Calculated results with some random noise added

* monoclinic HfO$_2$ (space group P2$_1$/c), Mg substitutional on Hf paired with a N substitutional on O: approximate HSE06 (remark: the host may rearrange around N_O(+3)) complex binding energy for $\mathrm{Mg_{Hf}}$′′ + $\mathrm{N_{O}}^{•••}$ -> ($\mathrm{Mg_{Hf}}$–$\mathrm{N_{O}}$)$^{•}$ (positive = bound) 2.71 eV
* monoclinic ZrO2 (space group P21/c), N on O's site next to Ti on Zr's site: approximate HSE06 (remark: the host may rearrange around N_O(+3)) complex binding energy for $\mathrm{N_{O}}^{•••}$ + $\mathrm{Ti_{Zr}}^{×}$ -> ($\mathrm{N_{O}}$–$\mathrm{Ti_{Zr}}$)$^{•••}$ (positive = bound) 1.38 eV